Estimated by a model fitted to DFT

surrogate HSE06 run on 4H-silicon carbide, nearest-neighbor Fe_i–Cl_i pair finished: E_bind (energy released on pairing) for EF at the CBM = 0.65 eV
surrogate HSE06 run on β-silicon nitride, nearest-neighbor Te_N–B_Si pair finished: E_bind (energy released on pairing) for neutral defects = 5.99 eV
surrogate HSE06 run on diamond-cubic germanium (#227), nearest-neighbor N_i–Lu_Ge pair finished: E_bind (energy released on pairing) for EF at the VBM = 1.05 eV
ML-predicted HSE06 run on monoclinic gallium oxide, nearest-neighbor Si_O–Sc_Ga pair finished: E_bind (energy released on pairing) for Sc_Ga^0 + Si_O^2+ ⇌ (Sc_Ga-Si_O)^2+ = 0.09 eV
surrogate HSE06 run on zircon-type hafnium silicate, nearest-neighbor Co_i–Y_Si pair finished: E_bind (energy released on pairing) for Y_Si^0 + Co_i^2+ ⇌ (Y_Si-Co_i)^2+ = 1.56 eV
estimated HSE06 run on m-hafnium oxide, nearest-neighbor Ni_i–La_Hf pair finished: E_bind (energy released on pairing) for La_Hf^- + Ni_i^2- ⇌ (La_Hf-Ni_i)^3- = 0.09 eV
estimated HSE06 run on θ-Al2O3 (C2/m), S on O's site next to Ta on Al's site finished: E_bind (energy released on pairing) for S_O^0 + Ta_Al^2+ ⇌ (S_O-Ta_Al)^2+ = 0.09 eV
ML-HSE06 run on wurtzite ZnO (P63mc), interstitial Be next to interstitial Li finished: E_bind (energy released on pairing) for Be_i^2+ + Li_i^+ ⇌ (Be_i-Li_i)^3+ = -0.85 eV
ML-HSE06 run on 2H-tungsten diselenide, nearest-neighbor Re_W–Ga_W pair finished: E_bind (energy released on pairing) for EF at the VBM = 0.27 eV
ML-estimated HSE06 run on monoclinic zirconia (#14), nearest-neighbor Ta_Zr–As_O pair finished: E_bind (energy released on pairing) for EF at midgap = 0.6 eV
ML-estimated HSE06 run on zinc-blende gallium phosphide (#216), nearest-neighbor Cu_i–Zr_Ga pair finished: E_bind (energy released on pairing) for Zr_Ga^+ + Cu_i^- ⇌ (Zr_Ga-Cu_i)^0 = 1.03 eV
ML-estimated HSE06 run on monoclinic ordered Hf0.5Zr0.5O2 (#7), nearest-neighbor Ga_O–Ca_Zr pair, chemically ordered alloy finished: E_bind (energy released on pairing) for neutral defects = 4.62 eV
ML-estimated HSE06 run on zinc-blende aluminum arsenide (#216), nearest-neighbor Ta_Al–P_As pair finished: E_bind (energy released on pairing) for P_As^0 + Ta_Al^+ ⇌ (P_As-Ta_Al)^+ = 0.15 eV
ML-estimated HSE06 run on rutile tin dioxide (#136), nearest-neighbor V_O–Ag_Sn pair finished: E_bind (energy released on pairing) for neutral defects = 5.15 eV
surrogate HSE06 run on zinc-blende Si0.5Ge0.5, nearest-neighbor O_i–Mn_i pair, chemically ordered alloy finished: E_bind (energy released on pairing) for EF at the VBM = 0.48 eV
surrogate HSE06 run on 2H-tungsten disulfide, nearest-neighbor Ta_W–Mo_W pair finished: E_bind (energy released on pairing) for Mo_W^0 + Ta_W^- ⇌ (Mo_W-Ta_W)^- = -0.16 eV